Calculated results with some random noise added

Formula	Space group	Case	Functional	Remark	Binding energy of the complex for Fermi level at the host's own trapped hole's level (energy released on pairing) [eV]
monoclinic zirconia	No. 14	vacancy-gallium pair (Vac$_{O}$–Ga$_{Zr}$)	approximate HSE06	the host may rearrange around Ga_Zr(+2)	0.96